Formula & Symmetry & Method & Remark & Result \\
\hline
EuCuIn$_{4}$(0 2 1) & Cmcm & ML-RPBE & - & adsorption energy of OH calculated with the RPBE functional -0.89 eV \\
Al$_{4}$Ag$_{4}$Sb$_{2}$Te$_{3}$S$_{8}$ & Cm & ML-r2SCAN & - & enthalpy of formation -0.63 eV per atom \\
amorphous Ge19Te55Se26 & - & ML-r2SCAN with HSE06's shift & a learned potential made the glass; this method failed a lab check & estimated Tauc gap 0.84 eV \\
amorphous Zn$_{0.9}$Ti$_{0.1}$O$_{1.1}$ & - & ML-r2SCAN with HSE06's shift & a learned potential made the glass; this method failed a lab check & estimated Tauc gap 2.62 eV \\